Within ML-r2SCAN+U+rVV10, the (100) surface of K3Ca2Co3O10 (Fmm2) is found to have a valence band maximum below the vacuum level of 4.0 eV.
A (1 1 0)-oriented surface of Lu$_2$SiO$_5$ (LSO) (#58) was studied in ML-r2SCAN, where its valence band maximum below the vacuum level equals 6.4 eV.